These calculated values have been blurred a little, so none is exact

approximate HSE06 gives F on the O site paired with a O vacancy in the +3 charge state in Al2O3 in C2/m (θ-phase) (remark: The guest and the vacancy have formal charges of one sign, so they may repel, and be kept together only by the definition) a rate-limiting migration barrier (along [0 1 0]) of 2.12 eV.
approximate HSE06 gives B on the Si sublattice in the first coordination shell of a single P atom replacing Si in 3C-SiC a binding energy evaluated at mid-gap of 0.45 eV.